Values estimated by a neural network for possibly hypothetical materials

ScAl$_{4}$Nb (space group P-3m1) was studied in ML-r2SCAN, where its percentage of solar radiation absorbed by an opaque slab equals 42.0 %.